Ca2(Se2O5)(SeO3) in P-1, Cl on O's site by ML-DD-RSH-CAM (remark: further charges may be stable) -> trap level Et − Ev (+/0) 3.55 eV
BiVO₄ (bismuth vanadate) in I4₁/amd, No. 141, Hᵢ by ML-DFT-HSE06 (remark: further charges may be stable) -> trap level Et − Ev (+/0) 2.60 eV
CuS₇SnTb₃ in P6₃, No. 173, Mn_Tb by ML-DFT-HSE06 (remark: further charges may be stable; 4f levels left out) -> trap level Et − Ev (+/0) 0.03 eV
MgZn3O4 in Pmn21, La on Zn's site by ML-DD-RSH-CAM (remark: further charges may be stable) -> trap level Et − Ev (+/0) 4.68 eV